Approximate values from a learned model for possibly hypothetical materials.

We ran ML-r2SCAN+rVV10 with HSE06 band edges on BeS(110) on top of Y2O3(110), fit 2 and found that its VBO (BeS relative to Y2O3) is 1.93 eV.
We ran ML-r2SCAN+rVV10 on triclinic Ba3SrZn4S8 (P-1) (remark: without LO-TO splitting) and found that its top zone-centre optical mode is 357 cm⁻¹.
We ran ML-HSE on trigonal Sr2Zn2O2SeTe (P3m1) and found that its predicted band gap is 2.25 eV.
When CaSr2Bi2 (P-3m1) is calculated with ML-r2SCAN+rVV10, the predicted band gap is 0.81 eV.